Approximate values from a learned model for real and hypothetical materials:

ML-r2SCAN predicts that a (10-1) slab of Ga6Cu3Hg5Au9 in P2/c, No. 13 has a surface energy of 0.58 J/m².
ML-r2SCAN predicts that a (0001) slab of ordered Al1.5Ga1.5Co6GePd6 in R-3m, No. 166 has a surface energy of 1.14 J/m².
ML-r2SCAN gives the (001) surface of TiTc2Si in P4/mmm a surface energy of 2.40 J/m².
ML-r2SCAN gives the (110) surface of Y2HfN3 in I4/mmm a surface energy of 1.19 J/m².
ML-r2SCAN gives a (100) slab of ZnGaPt2Rh4 in Pma2, No. 28 a surface energy of 1.84 J/m².
ML-r2SCAN gives a (001) slab of BaFeCo8Si4 in I4/mcm, No. 140 a surface energy of 1.53 J/m².
ML-r2SCAN gives a (113) slab of TaNi6In in P4/mmm, No. 123 a surface energy of 2.23 J/m².
ML-r2SCAN predicts that the (112) surface of YAlO3 in Pnma has a surface energy of 1.70 J/m².
ML-r2SCAN+rVV10 gives a (100) slab of LaAg3P2S8 in C2/c, No. 15 a surface energy of 0.36 J/m².
ML-r2SCAN gives a (01-18) slab of Mg2Ir3Ge in R-3m, No. 166 a surface energy of 1.60 J/m².
ML-r2SCAN gives a (01-15) slab of ordered KBr0.2I0.8 in R-3m, No. 166 a surface energy of 0.15 J/m².
ML-r2SCAN gives a (001) slab of RbPtGa6 in P4/nmm, No. 129 a surface energy of 0.41 J/m².